These calculated values have been blurred a little, so none is exact

approximate HSE06 hybrid DFT predicts that the zinc–vacancy complex (Zn_{Ga}–V_{Ga}) in InGaZnO4 (indium gallium zinc oxide) (P2/m) (modeled as an ordered alloy) (remark: Zn_Ga–v_Ga(+1) can rearrange into a lower defect; the host may rearrange around Zn_Ga–v_Ga(+1); the host may rearrange around Zn_Ga–v_Ga(0)) has a trap depth E_c − E_t (+1/0) of 2.27 eV. approximate HSE06 hybrid DFT predicts that germanium incorporated on the zirconium sublattice in monoclinic zirconium(IV) oxide has a trap depth E_c − E_t (+1/0) of 4.38 eV. approximate HSE06 hybrid DFT gives the indium–oxygen complex (In_{Ga}–O_{As}) in zinc blende gallium monoarsenide (F-43m) a trap depth E_c − E_t (+1/-1) of 0.22 eV. approximate HSE06 hybrid DFT gives the tungsten–zirconium complex (W_{Hf}–Zr_{Hf}) in m-hafnium(IV) oxide a trap depth E_c − E_t (+2/+1) of 2.93 eV. approximate HSE06 hybrid DFT predicts that the vacancy–oxygen complex (V_{Si}–O_{i}) in beta-trisilicon tetranitride (P63/m) (remark: the host may rearrange around v_Si–O_i(-5); v_Si–O_i(-5) may not be converged; the host may rearrange around v_Si–O_i(-6); v_Si–O_i(-6) may not be converged; v_Si–O_i can rearrange into a lower defect) has a trap depth E_c − E_t (-5/-6) of 2 eV. approximate HSE06 hybrid DFT predicts that Sn on C's site next to a vacancy of C in C (Fd-3m) has a trap depth E_c − E_t (0/-1) of 2.78 eV.